Output of a DFT surrogate for materials that may not exist (not first-principles results):

Formula; Theory; Remark; Estimated Tauc gap [eV]
amorphous Ag26As21Se53 (at.%); ML-r2SCAN with HSE06's shift; "a learned potential made the glass; this method failed a lab check"; 1.0